Hf₃Al₄Ga₂ReIr (P1, #1)
functional: ML-r²SCAN, from the Fermi surface
⟨ω_p⟩: 2.2 eV

AgCu₃I₄(0001) surface (R3m, #160)
functional: ML-r²SCAN+rVV10
ionization potential: 5.0 eV